zirconia with a cobalt monoantimonide metal gate by ML-r2SCAN (remark: a learned potential made the glass) -> unrelaxed interfacial separation energy per unit area 0.2 J m⁻²
Hf3Pb on amorphous HfSiO4 by ML-r2SCAN (remark: a learned potential made the glass) -> unrelaxed interfacial separation energy per unit area 1.3 J m⁻²
zirconia with a crystalline V$_3$HfC$_4$ metal gate, interfacial oxygen 4.5 nm⁻² by ML-r2SCAN (remark: a learned potential made the glass) -> unrelaxed interfacial separation energy per unit area 3.8 J m⁻²
LaSb on amorphous SiO2 by ML-r2SCAN (remark: a learned potential made the glass) -> unrelaxed interfacial separation energy per unit area 1.3 J m⁻²
zirconia with a manganese monosilicide metal gate, interfacial oxygen 2 nm⁻² by ML-r2SCAN (remark: a learned potential made the glass) -> unrelaxed interfacial separation energy per unit area 2.4 J m⁻²
PtTi on amorphous HfO2 with 7 O/nm² between them by ML-r2SCAN (remark: a learned potential made the glass) -> unrelaxed interfacial separation energy per unit area 4.1 J m⁻²
hafnium silicate with a crystalline W$_3$TiN$_4$ metal gate by ML-r2SCAN (remark: a learned potential made the glass) -> unrelaxed interfacial separation energy per unit area 0.9 J m⁻²
hafnium oxide with a crystalline NiPt metal gate, interfacial oxygen 7 nm⁻² by ML-r2SCAN (remark: a learned potential made the glass) -> unrelaxed interfacial separation energy per unit area 2.0 J m⁻²
IrPt on amorphous ZrO2 by ML-r2SCAN (remark: a learned potential made the glass) -> unrelaxed interfacial separation energy per unit area 1.6 J m⁻²
silica with a CaIr metal gate by ML-r2SCAN (remark: a learned potential made the glass) -> unrelaxed interfacial separation energy per unit area 1.9 J m⁻²
zirconia with a BaPb metal gate, interfacial oxygen 2 nm⁻² by ML-r2SCAN (remark: a learned potential made the glass) -> unrelaxed interfacial separation energy per unit area 2.5 J m⁻²
alumina with a W$_3$Ta metal gate, interfacial oxygen 7 nm⁻² by ML-r2SCAN (remark: a learned potential made the glass) -> unrelaxed interfacial separation energy per unit area 2.0 J m⁻²